{"formula": "LuN2", "sg": "P21/c, no. 14", "case": "(112) facet", "xc": "ML-r²SCAN+rVV10", "ionization energy [eV]": 3.34}